Calculated results with some random noise added

With approximate HSE06, we obtain for the first-neighbour pair formed by Sr on the Hf sublattice and one F atom in place of a host O atom in monoclinic HfO2 (remark: the host may rearrange around F_O–Sr_Hf(+2); a lower state of F_O–Sr_Hf(+2) may be missing; the host may rearrange around Sr_Hf(+2)) a binding energy (Fermi level at the host's own trapped hole's level) of 0.03 eV.